compound; functional; remark; Young's modulus [GPa]
amorphous Si77Te23 oxynitride with 72% N; ML-r2SCAN+rVV10; a learned potential made the glass; 153
Zr0.73Ta0.27O2.135 glass; ML-r2SCAN+rVV10; a learned potential made the glass; 127
amorphous Al75Na25 oxide; ML-r2SCAN+rVV10; a learned potential made the glass; 106
Ge0.37As0.35Se0.28 glass; ML-r2SCAN+rVV10; a learned potential made the glass; 35.7
glassy Nb0.5Co0.22Ga0.17Ti0.11; ML-r2SCAN; "a learned potential made the glass; the modulus is about 15% above a fully relaxed glass's"; 126
Al0.15Se0.85 glass; ML-r2SCAN+rVV10; a learned potential made the glass; 15.4
Ta0.8Zr0.2O2.4 glass; ML-r2SCAN+rVV10; a learned potential made the glass; 98
P0.5Lu0.3Al0.2O2 glass; ML-r2SCAN+rVV10; a learned potential made the glass; 71
glassy Co0.65Fe0.18Si0.03B0.14; ML-r2SCAN; "a learned potential made the glass; the modulus is about 15% above a fully relaxed glass's"; 169
Zr0.71N0.04H0.25 glass (2.123 g/cm3); ML-r2SCAN+rVV10; a learned potential made the glass; 87
Ta0.65Si0.35O2.325 glass; ML-r2SCAN+rVV10; a learned potential made the glass; 79
Nb0.79La0.21O2.29 glass; ML-r2SCAN+rVV10; a learned potential made the glass; 70